YAlO3(001) (orthorhombic perovskite type) with a Na(110) overlayer / ML-r2SCAN+rVV10 (remark: this method failed a lab check) / ideal work of separation (W_sep) 0.75 J/m^2
Re(0001) on SrF2(110) (fluorite structure) / ML-r2SCAN+rVV10 (remark: this method failed a lab check) / ideal work of separation (W_sep) 0.52 J/m^2
BaF2(111) (fluorite type) with a CuZn(110) overlayer / ML-r2SCAN+rVV10 (remark: this method failed a lab check) / ideal work of separation (W_sep) 0.43 J/m^2
WB(112) (α-MoB type) with a Pd(111) overlayer / ML-r2SCAN+rVV10 (remark: this method failed a lab check) / ideal work of separation (W_sep) 4.21 J/m^2
Li2O(111) (antifluorite type) with a Re(0001) overlayer / ML-r2SCAN+rVV10 (remark: this method failed a lab check) / ideal work of separation (W_sep) 0.66 J/m^2
Pd(001) on B-ended ScB2(11−21) (aluminium diboride structure) / ML-r2SCAN+rVV10 (remark: this method failed a lab check) / ideal work of separation (W_sep) 4.54 J/m^2
Ti2N(101) (anti-rutile type) with an Au(111) overlayer / ML-r2SCAN+rVV10 (remark: this method failed a lab check) / ideal work of separation (W_sep) 3.07 J/m^2
Ga2O3(01−12) (corundum structure) with a Zn(0001) overlayer / ML-r2SCAN+rVV10 (remark: this method failed a lab check) / ideal work of separation (W_sep) 0.91 J/m^2
NiGe(111) (MnP type) with a NiAl(110) overlayer / ML-r2SCAN+rVV10 (remark: this method failed a lab check) / ideal work of separation (W_sep) 2.61 J/m^2
CdF2(110) (fluorite type) with a Sc(0001) overlayer / ML-r2SCAN+rVV10 (remark: this method failed a lab check) / ideal work of separation (W_sep) 4.00 J/m^2
SrF2(111) (fluorite type) with a Co(0001) overlayer / ML-r2SCAN+rVV10 (remark: this method failed a lab check) / ideal work of separation (W_sep) 0.50 J/m^2
Al2O3(0001) (corundum structure) with a NiAl(110) overlayer / ML-r2SCAN+rVV10 (remark: this method failed a lab check) / ideal work of separation (W_sep) 1.28 J/m^2